Neural-network predictions for possibly hypothetical materials (not first-principles results):

ScSb (100) [Fm-3m] with a Ni<sub>2</sub>B (211) [I4/mcm] overlayer by ML-r2SCAN+rVV10 (remark: this method failed a lab check) => work per unit area to separate the interface into two free surfaces 2.31 J m-2